formula & theory & unrelaxed separation energy per unit area [J/m²] \\
\hline
Zn(0001)/monolayer WSSe (S side down) contact & ML-r2SCAN+rVV10 & 0.45 \\